Note: every value here is a machine-learned estimate of the named method's result; none was calculated or measured. Some random noise has been added.

Based on ML-predicted DFT-r2SCAN, the segregation energy per atom (most stable interface position minus a position inside the semiconductor) for a single bismuth atom replacing Si at an interface site in the TiCu/Si(100) stack (remark: an idealized interface) is estimated at -0.77 eV.
Q: What is the ML-predicted DFT-r2SCAN interfacial segregation energy for the Sn (white tin)/Si(110) interface with the Hf_i defect (remark: an idealized interface)? A: about -1.6 eV.
In ML-predicted DFT-r2SCAN, the segregation energy associated with an extra sulfur atom between lattice sites at the interface of LaSi2 on Ge(100) (remark: an idealized interface) is -3.2 eV.
Method: ML-predicted DFT-r2SCAN; property: segregation energy per atom (most stable interface position minus a position inside the semiconductor); structure: molybdenum at an interstitial site at the interface between a-Y0.6B0.4O1.5 and Si(100) (remark: an idealized interface; a learned potential made the glass); value: 0.05 eV.
The ML-predicted DFT-r2SCAN functional places the minimum segregation energy (interface minus semiconductor interior, at the most favourable site) for a single tellurium atom replacing Si at the SiGe(100) face beneath a layer of a-SrO (remark: an idealized interface; a learned potential made the glass) at -0.7 eV.
For interstitial cobalt at the Ti5Ge3 (Mn5Si3 type)/Ge(100) interface (remark: an idealized interface), the ML-predicted DFT-r2SCAN segregation energy per dopant atom is -2.6 eV.
In the case of tellurium occupying one Si site located at the SiGe(100)/AuGa2 (fluorite type) boundary (remark: an idealized interface), the best-site segregation energy (interface minus semiconductor interior) from ML-predicted DFT-r2SCAN is about -1.70 eV.
The bulk-to-interface segregation energy that ML-predicted DFT-r2SCAN assigns to the Sn_Ge substitutional defect at the boundary between Ge(111) and a film of CoSi (FeSi type) (remark: an idealized interface) is about -0.70 eV.
Entry for an extra tungsten atom between lattice sites at the interface between LaGe and Si(111) (remark: an idealized interface): ML-predicted DFT-r2SCAN segregation energy (negative when the best interface site is more stable than a site inside the semiconductor) = about -0.87 eV.
For the Ti2In5/Si(111) interface with zinc on the Si sublattice (remark: an idealized interface), the energy of segregation (dopant at the optimal interface site minus dopant in the semiconductor) at the ML-predicted DFT-r2SCAN level of theory is -1.5 eV.
System: a substitutional boron atom sitting between the Hf3Ge2 film and the Si(100) surface (remark: an idealized interface); functional: ML-predicted DFT-r2SCAN; segregation energy per dopant atom: about -1.1 eV.
For the energy of segregation (dopant at the optimal interface site minus dopant in the semiconductor) of the carbon interstitial at the buried interface of a-SnO2-covered Si(100) (remark: an idealized interface; a learned potential made the glass), ML-predicted DFT-r2SCAN yields -1.6 eV.
The ML-predicted DFT-r2SCAN number for the segregation energy of one lithium atom in an interstitial position placed at the Lu-on-SiGe(100) interface (remark: an idealized interface) is about -0.77 eV.
The predicted segregation energy (energy change on moving the dopant from inside the semiconductor to its most stable interface site) for a single manganese interstitial at the interface of Y3Si5 (AlB2 type with ordered vacancies) on SiGe(110) (remark: an idealized interface), using ML-predicted DFT-r2SCAN, is -1.9 eV.
With ML-predicted DFT-r2SCAN, the best-site segregation energy (interface minus semiconductor interior) for cobalt at an interstitial site at the buried interface of Ni3Ge-covered Si(110) (remark: an idealized interface) is -2.1 eV.
The entry for the Ta_i defect at the buried interface of TaPd2 (relaxed from COD 1523675)-covered Ge(110) (remark: an idealized interface) records the ML-predicted DFT-r2SCAN bulk-to-interface segregation energy as about -3.2 eV.
We consider the Ga_Ge substitutional defect at the interface of MoSi2 on Ge(110) (remark: an idealized interface), for which the ML-predicted DFT-r2SCAN segregation energy (minimum dopant energy over interface sites minus its energy within the semiconductor) is -0.25 eV.
